A fitted model's guesses for possibly hypothetical materials:

compound; theory; remark; unrelaxed work of separation [J/m²]
PtAl on an a-Al2O3 substrate, interfacial oxygen 4.5 nm⁻²; ML-r2SCAN; a learned potential made the glass; 3.2
largely disordered BePt on an a-ZrO2 substrate, interfacial oxygen 2 nm⁻²; ML-r2SCAN; a learned potential made the glass; 3.8